Estimated by a model fitted to DFT

surrogate r²SCAN+rVV10 gives Nb3Pt(110) deposited on Cu2ZnSnS4(100) (remark: this method failed a lab check: work of separation) a work per unit area to separate the interface into two free surfaces of 3.07 J m⁻².

surrogate r²SCAN+rVV10 gives Zr(0001) in contact with CaF2(111) (remark: this method failed a lab check: a work of adhesion's change between two substrates) a reversible work per unit area to separate the interface into two free surfaces of 0.78 J m⁻².

surrogate r²SCAN+rVV10 predicts that Al(111) in contact with C-terminated Ti3AlC(001) (remark: this method has passed no lab check, and failed one on pairs that react) has a reversible work per unit area to separate the interface into two free surfaces of 2.69 J m⁻².

surrogate r²SCAN+rVV10 predicts that Co2AlSi2(0001) deposited on Ru2Si(010) has a work per unit area to separate the interface into two free surfaces of 3.8 J m⁻².